Estimates, from a fitted model

# ML-estimated energy of formation [eV/atom]; ML-estimated bulk modulus [GPa]
Li2Dy is 0.02, 21.4
W3S is -0.12, 259
Na2Si is -0.07, 24.3
Y2Se2.6Te0.4 is -2.1, 56
PdGa2 is -0.51, 112
FOTa is -2.7, 149
Sc2Zn17 is -0.25, 90
Cs3Pr2Br9 is -2.2, 14.7
CaCu3 (No. 221) is -0.09, 67
NaCoTe2 is -0.51, 40.8
Zr2Sn3Se4Br6Cl24 is -1.0, 10.3
YS2 is -2.0, 84
NbAl1.66Pt0.34 (No. 194) is -0.62, 172
LaV2Pd5W5 is -0.13, 209
BN0.96S0.04 is -1.3, 171
SrB2 is -0.27, 99